These calculated values have been blurred a little, so none is exact

With approximate HSE06, we obtain for the B_Ga-Si_As complex in zinc-blende GaAs in F-43m (remark: B_Ga–Si_As(-1) can rearrange into a lower defect) a binding energy, neutral complex from neutral partners of 0.48 eV.